Estimates, from a fitted model

# ML-estimated static dielectric constant; ML-estimated volume per atom [Å³]; ML-estimated melting point [kelvins]; ML-estimated bandgap [eV]
CNO: 2.71 14.28 202 4.66
GeLaLiO4: 14.1 12.61 1620 5.72
Ba2MnGe2O7: 9.6 16.60 1650 3.64
TbBiSe2O: 67 23.0 1455 0.73
KTa0.59Nb0.41O3: 558 12.83 1987 3.27
LiBrO3: 6.6 13.27 567 5.66
CdSn(GeO3)3: 8.5 13.36 1610 4.30
AlAgMoSO8: 7.7 13.33 977 3.23